Estimates from a network trained on simulations for possibly hypothetical materials (not first-principles results):

## C₆H₈Cl₂As₄S₂ in P2₁/c, #14
ML-r2SCAN+rVV10 results
universal elastic anisotropy (AU): 2.00

## ScVCo₂Sb₂ in Pmn2₁, #31
ML-r2SCAN results
electron polaron mass: 1.86 m_e

## Zr₄Ru₆Pt₃Au₂ in P-3m1, #164
ML-r2SCAN results
maximum phonon gap: 0 cm-1

## K₃Nb₂AsS₁₁ in Cc, #9
ML-r2SCAN+rVV10 shifted to the HSE06 gap results
ideal solar conversion efficiency of a 0.5 micron thick PV cell without phonon-assisted absorption: 11.4 %

## Y₂NiGa₃ in Fmmm, #69
ML-r2SCAN results
ε″ (interband, 2 eV): 11.6

## body-centered tetragonal In(110)/tetragonal LaOF(101) interface
ML-r2SCAN+rVV10 with HSE06 band edges results
remark: this method failed a lab check
hole Schottky barrier: 3.57 eV

## Mg₇In₂FeAu₈ in P-3m1, #164
ML-r2SCAN results
C12: 73 GPa

## RbRhF₆ in P-31c, #163
ML-r2SCAN results
vib. free energy (600 K): -123 meV/atom